Surrogate-model predictions

According to ML-estimated HSE06 hybrid DFT, a pair made of a vanadium interstitial and a N interstitial in diamond cubic silicon (Fd-3m) has an E_bind (Nᵢ[0] + vanadiumᵢ[+] ⇌ (Nᵢ–vanadiumᵢ)[+], energy released on pairing) of 2.13 eV.
According to ML-estimated HSE06, Sr on Hf's site next to interstitial Na in ferroelectric orthorhombic HfO2 has a fixed-charge binding energy (q = +2) of 0.14 eV.